Learned estimates of DFT results for materials that may not exist.

Within ML-DFT (r2SCAN), Sr2Cu3Pt2 in C2/m is found to have an absorption of a small sphere in water (400 to 700 nm) of 21 μm²/μm³. Within ML-DFT (r2SCAN), YMn2B2 in I4/mmm is found to have an absorption of a small sphere in water (400 to 700 nm) of 14 μm²/μm³. Within ML-DFT (r2SCAN), MgRhPt4 in C2/m is found to have an absorption of a small sphere in water (400 to 700 nm) of 13 μm²/μm³. Within ML-DFT (r2SCAN), Mg3Pd12Sn in P4/mmm is found to have an absorption of a small sphere in water (400 to 700 nm) of 17 μm²/μm³. Pd2Pt7AlP3 in I-4m2 was studied in ML-DFT (r2SCAN), where its absorption of a small sphere in water (400 to 700 nm) equals 14 μm²/μm³. Within ML-DFT (r2SCAN), NbRh2Zr in P4/mmm is found to have an absorption of a small sphere in water (400 to 700 nm) of 12 μm²/μm³. Within ML-DFT (r2SCAN), PtAl5 in I4/mcm is found to have an absorption of a small sphere in water (400 to 700 nm) of 8.2 μm²/μm³. Ca2CuGa3Au4 in Cm was studied in ML-DFT (r2SCAN), where its absorption of a small sphere in water (400 to 700 nm) equals 24 μm²/μm³.